ML-hybrid DFT (HSE06) gives AgCN₃ (P1, No. 1) a total (electronic + ionic) dielectric constant of 6.52.
ML-DFT (r2SCAN) predicts that CaBe₃Si₄O₁₂ (C2, No. 5) has a total (electronic + ionic) dielectric constant of 6.8.
ML-DFT (r2SCAN) gives Ag₂CuZn₃Ga₂S₈ (P1, No. 1) a total (electronic + ionic) dielectric constant of 10.5.
ML-DFT (r2SCAN) predicts that SrSnGeO5 (C2/c) has a total (electronic + ionic) dielectric constant of 11.7.
ML-DFT (r2SCAN) gives ZnSnTeO₆ (P-31c, No. 163) a total (electronic + ionic) dielectric constant of 13.0.
ML-PBEsol+U gives Ba3Ni2PtO9 (P21/c) a total (electronic + ionic) dielectric constant of 19.9.
ML-r2SCAN and r2SCAN+rVV10 predicts that Ba₄Mn₂HgTe₇S₃ (Pnma, No. 62) has a total (electronic + ionic) dielectric constant of 16.2.
ML-r2SCAN and r2SCAN+rVV10 predicts that B₂TeS₂ (I-42m, No. 121) has a total (electronic + ionic) dielectric constant of 8.4.